Estimates for ideal, clean interfaces

formula  functional  W$_{sep}$ [J/m²]
Pnma Cd2GeAs4(001) on Fm-3m Cs2TeCl6(100)  ML-predicted r2SCAN+rVV10  0.27